Machine-learning estimates, not calculations

MgBe<sub>2</sub>N<sub>2</sub>(0001) on a Bi<sub>2</sub>O<sub>2</sub>Se(103) substrate by ML-r2SCAN+rVV10 → work of separation W<sub>sep</sub> 0.78 J/m2
LaPd<sub>3</sub>(110) on a Sr<sub>3</sub>SiO(100) substrate by ML-r2SCAN+rVV10 (remark: this method failed a lab check: work of separation) → work of separation W<sub>sep</sub> 2.02 J/m2
TiAlN<sub>2</sub>(001) [rock salt (100)] on a GaP(110) substrate by ML-r2SCAN+rVV10 (remark: this method failed a lab check: work of separation) → work of separation W<sub>sep</sub> 1.27 J/m2
F-43m GaP(111)A on Fm-3m HgF2(111) by ML-r2SCAN+rVV10 → work of separation W<sub>sep</sub> 2.55 J/m2